Wherever a method is named below, the value is a machine-learned estimate of what it would give, not a calculation or measurement. Some random noise has been added.

The estimated DFT (r2SCAN) data give the segregation energy per atom (most stable interface position minus a position inside the semiconductor) for one Cr atom in an interstitial position at the interface of Si(111) with an overlayer of ZrW$_{2}$ (remark: an idealized interface) as about -1.61 eV.
Our estimated hybrid DFT (HSE06) estimate of the capture energy (drop in energy on adding one neutral interstitial to the neutral cluster) for the Zr_i defect attached to the vacancy-dopant cluster Mg2V in silicon-I is 1.86 eV.
Evaluating the work of separation after relaxation for an interface holding S at 4.1 atoms per nm² between AgMg(110) and W$_{2}$B(101) (remark: not checked against measurements) with estimated DFT (r2SCAN) gives 1.2 J/m².
For the binding energy (positive if they attract) (between neutral defects) for O on P's site next to interstitial Co in zinc-blende InP (F-43m), the estimated hybrid DFT (HSE06) value is about 0.65 eV.
For the binding energy (positive if they attract) (between neutral defects) of a vacancy of O next to Sb on O's site in MgO (Fm-3m), estimated hybrid DFT (HSE06) yields 3.8 eV.
Question: For the S interstitial at the interface of Yb$_{3}$Ge$_{5}$ on SiGe(001) (remark: an idealized interface), what is the segregation energy per dopant atom in estimated DFT (r2SCAN)? Answer: -5.28 eV.
If you need the binding energy (positive if they attract) (between neutral defects) for the (Ag$_{\mathrm{i}}$ + Ag$_{\mathrm{i}}$) complex in Si, estimated hybrid DFT (HSE06) gives about 0.52 eV.
Next is the Ni_Zr–P_O pair in monoclinic ZrO2, where estimated hybrid DFT (HSE06) puts the pairing energy (isolated defects minus complex) for neutral defects at about 3.8 eV.
Note that the estimated hybrid DFT (HSE06) association energy (neutral defects, > 0 is attractive) for the O$_\text{Si}$-Ni$_\text{i}$ complex in zincblende GeSi (ordered alloy) is 1.5 eV.
Estimated hybrid DFT (HSE06) | an aluminum–yttrium defect pair (Al$_{i}$–Y$_{Ge}$) in Ge | binding energy (positive if they attract) (between neutral defects) | about 3.4 eV
The estimated DFT (r2SCAN) data give the interfacial segregation energy (energy at the preferred interface site, taking the semiconductor interior as zero) for the Ca$_{5}$Ge$_{3}$/Si(110) heterointerface hosting the B-on-Si substitution (remark: an idealized interface) as -0.3 eV.
